Estimates for ideal, clean interfaces

At the ML-predicted r2SCAN+rVV10 level, gold (001) bonded to calcium titanate (100) (remark: this method failed a lab check: a work of adhesion's change between two substrates) shows a work of separation of 0.77 J/m².